Within ML-r2SCAN with HSE06's shift, melt-quenched amorphous Ge₄Te₃₀Se₆₆ (remark: a learned potential made the glass; this method failed a lab check) is found to have a predicted optical band gap E_g from the Tauc plot of 0.93 eV.
Within ML-HSE06 with spin–orbit coupling, In₀.₀₆₂₅Al₀.₉₃₇₅N/Al₀.₁₂₅Ga₀.₈₇₅N on GaN(0001) (remark: this method failed a lab check) is found to have a barrier height for electrons going from In₀.₀₆₂₅Al₀.₉₃₇₅N to Al₀.₁₂₅Ga₀.₈₇₅N of -0.85 eV.
Within ML-DFT (r2SCAN), Ga₂Te₂S in Cc, No. 9 is found to have a formation energy of -0.51 eV/atom.
Hf3Pd in Cmcm was studied in ML-r2SCAN+rVV10, where its bulk modulus equals 127 GPa.